# Predictions of a model fitted to DFT (not calculations)

- CaMg7Hg8Te4Se12 (space group P1): ML-HSEsol predicted band gap E_g 1.45 eV